Ca5P4V (space group No. 166), molybdenum at the vanadium position (Mo_V), in the growth environment that most promotes this defect / ML-r2SCAN+rVV10 with HSE06 band edges (remark: further charges may be stable) / formation energy (charge +1, Fermi level at VBM) 0.20 eV
C7Y4 (space group No. 14), nitrogen at the carbon position (N_C), in the growth environment that most promotes this defect / ML-r2SCAN with HSE06 band edges (remark: further charges may be stable) / formation energy (charge +1, Fermi level at VBM) -1.02 eV
MoO5Zn2 (space group No. 5), native oxygen interstitial (O_i), in the growth environment that most promotes this defect / ML-r2SCAN with HSE06 band edges (remark: further charges may be stable) / formation energy (charge +1, Fermi level at VBM) 1.43 eV
Ag2SiTe4Zn (space group No. 121), lithium at the zinc position (Li_Zn), in the growth environment that most promotes this defect / ML-r2SCAN+rVV10 with HSE06 band edges (remark: further charges may be stable) / formation energy (charge +1, Fermi level at VBM) 1.18 eV